Estimates from a network trained on simulations for known or invented materials (not first-principles results):

CuZn2AlSe4 (I-42m), Mg on Cu's site, in the growth that favours it most by ML-r²SCAN with HSE06 band edges (remark: further charges may be stable) → defect formation energy at mid-gap 0.45 eV
Li2Ag4S3 (P63mc) by ML-r²SCAN → ε_s 15.7
Sr6Ge5N2 (No. 59) by ML-r²SCAN → plasma frequency 1.88 eV
HfNb3Ga10Pd6 (No. 164) by ML-r²SCAN → intrinsic resistivity at 300 K 39.9 uOhm cm
ScS2 (No. 71) by ML-r²SCAN+rVV10 → m_e* 0.47 m_0
Yb2Tl6Zn22Bi3Pb3 (No. 123), (0 0 1) facet by ML-r²SCAN → electron work function 3.77 eV
HgP2Se3S3 (No. 9) by ML-r²SCAN+rVV10 → formation energy -0.17 eV per atom
LiNdSe2 (No. 166), (10-14) facet, from the bulk band edges by ML-r²SCAN+rVV10 (remark: 4f levels left out) → IP 5.22 eV
Au(111) on Ti2N(110) by ML-r²SCAN+rVV10 (remark: this method failed a lab check) → work of separation (WoS) 3.36 J/m^2
non-crystalline silicon aluminum tantalum oxynitride (Al/(Si+Al+Ta) = 0.15, Ta/(Si+Al+Ta) = 0.11, N/(N+O) = 0.27) by an ML model of a learned potential → ρ 3.23 g/cm^3
Co2PdTe6 (No. 12), (0 0 1) facet by ML-r²SCAN+rVV10 → electron work function 4.98 eV
GdCuO3 (No. 167) by ML-PBEsol+U → high-frequency dielectric constant ε_∞ 16.1